Values estimated by a neural network for known or invented materials (not simulated directly)

[ML-HSE] Ti4CuAuS8 (titanium copper gold sulfide) (space group P-42m): estimated band-gap energy = 0.16 eV
[ML-HSE] Ce2Th3Pd5Se10 (cerium thorium palladium selenide) (space group P-1): estimated band-gap energy = 1.18 eV
[ML-HSE06+D3] Hg3(BiF4)2F4 (space group P-3c1): estimated band-gap energy = 3.98 eV
[ML-G0W0 with spin-orbit coupling] Ag16Mg7ZnZr8O32 (space group I-4): estimated band-gap energy = 2.46 eV
[ML-HSE] Rb3DyNb2O8 (rubidium dysprosium niobium oxide) (space group P-3m1) (remark: 4f levels left out): estimated band-gap energy = 5.90 eV
[ML-HSE] PdTiO4 (space group Pmn21): estimated band-gap energy = 1.84 eV
[ML-HSE] Bi2OS2 (space group R-3m): estimated band-gap energy = 1.48 eV
[ML-HSE] Ac6Hf2TcO15 (actinium hafnium technetium oxide) (space group I4/m): estimated band-gap energy = 2.84 eV
[ML-HSE] CrSbS4 (space group C2/m): estimated band-gap energy = 1.34 eV
[ML-HSE06+D3] Cd7Gd2(OH)Se2S6Br (space group Cmc2_1): estimated band-gap energy = 2.48 eV
[ML-G0W0 with spin-orbit coupling] Ba9Ca17SnO27 (barium calcium tin oxide) (space group R3m): estimated band-gap energy = 3.40 eV
[ML-DD-r2SCANH] MgGe2O5 (space group Cmcm): estimated band-gap energy = 6.04 eV